Machine-learning estimates, not calculations

Task: estimate the surrogate r2SCAN+rVV10 result for cubic LaRh2 (111) with a pyrite-type PdSb2 (111) overlayer.
Answer: work of separation 3 J m⁻²

Q: What does surrogate r2SCAN+rVV10 give for cubic ZrB12 (111) with a cubic ZrMo2 (111) overlayer?
A: The work of separation is 7.5 J m⁻².

Q: What does surrogate r2SCAN+rVV10 give for P63/mmc Ti2GaN(0001) on P-4m2 CdZnTe2(001) [zincblende (100)] (remark: this method failed a lab check: work of separation)?
A: The work of separation is 2.3 J m⁻².

Q: What does surrogate r2SCAN+rVV10 give for trigonal Sc2C (0001) with an orthorhombic PtGe2 (110) overlayer?
A: The work of separation is 2.8 J m⁻².

Q: What does surrogate r2SCAN+rVV10 give for I4/mcm Ir3Si(001) on Pm-3m HoHg(100)?
A: The work of separation is 4.7 J m⁻².

Q: What does surrogate r2SCAN+rVV10 give for an Au (001)/LaAlO3 (11−20) (rhombohedral perovskite structure) stack (remark: this method failed a lab check: a work of adhesion's change between two substrates)?
A: The work of separation is 0.9 J m⁻².

Task: estimate the surrogate r2SCAN+rVV10 result for hexagonal CuAlO2 (10-10) with a hexagonal Dy (10-10) overlayer (remark: this method failed a lab check: work of separation).
Answer: work of separation 2 J m⁻²

Task: estimate the surrogate r2SCAN+rVV10 result for Fm-3m PbSe(111) on R-3c Ga2O3(0001).
Answer: work of separation 0.9 J m⁻²

Q: What does surrogate r2SCAN+rVV10 give for I4/mmm WSi2(110) on Fm-3m PtIn2(111)?
A: The work of separation is 2 J m⁻².

Q: What does surrogate r2SCAN+rVV10 give for body-centered cubic Na (110) with a hexagonal MoN (10-10) overlayer?
A: The work of separation is 1.3 J m⁻².

Q: What does surrogate r2SCAN+rVV10 give for hexagonal LaCu2 (10-11) with a cubic TaIr3 (100) overlayer?
A: The work of separation is 3.8 J m⁻².

Q: What does surrogate r2SCAN+rVV10 give for monoclinic TaON (11-1) with a tetragonal CuAu (110) overlayer (remark: this method failed a lab check: work of separation)?
A: The work of separation is 1.2 J m⁻².

Task: estimate the surrogate r2SCAN+rVV10 result for P-3m1 Sb2Te(0001) on C2/m Ga4GeO8(20-1) (remark: this method failed a lab check: work of separation).
Answer: work of separation 0.4 J m⁻²

Q: What does surrogate r2SCAN+rVV10 give for Fe(110) on RuO2(101) (rutile structure) (remark: this method has passed no lab check, and failed one on pairs that react)?
A: The work of separation is 3.8 J m⁻².

Task: estimate the surrogate r2SCAN+rVV10 result for rhombohedral AlF3 (0001) with a C54 RuAl2 (001) overlayer.
Answer: work of separation 0.9 J m⁻²

Task: estimate the surrogate r2SCAN+rVV10 result for tetragonal CoGa3 (111) with a hexagonal HfB2 (10-11) overlayer.
Answer: work of separation 2.7 J m⁻²